## Ti3Co2Ga (P4/mmm)
ML-r2SCAN meta-GGA results
cohesive energy: 4.8 eV/atom

## La2Co3InP4 (P-4m2)
ML-r2SCAN meta-GGA results
cohesive energy: 4.7 eV/atom

## In2BiS (I4_1/amd)
ML-r²SCAN+rVV10 results
cohesive energy: 3.0 eV/atom

## Sr4SbBiTe4 (I4/m)
ML-r²SCAN+rVV10 results
cohesive energy: 3.9 eV/atom

## Hg2GaAs (R-3m)
ML-r2SCAN meta-GGA results
cohesive energy: 1.7 eV/atom

## ScPd4Al3 (P4/mmm)
ML-r2SCAN meta-GGA results
cohesive energy: 4.8 eV/atom

## Ba2RhCuP2 (P-6m2)
ML-r2SCAN meta-GGA results
cohesive energy: 4.3 eV/atom

## CaPbSnGeTe4 (Pmmm)
ML-r2SCAN meta-GGA results
cohesive energy: 3.3 eV/atom